Predictions of a model fitted to DFT for materials that may not exist

## AgInSeS (Cc), H_i
ML-DFT-HSE06 results
remark: further charges may be stable
E(1+/0) - E_VBM: 1.22 eV